Machine-learning estimates, not calculations

We ran ML-predicted r2SCAN+rVV10 on F-43m ZnTe(100) on I-42d CdSiAs2(101) and found that its ideal work of separation is 0.5 J/m².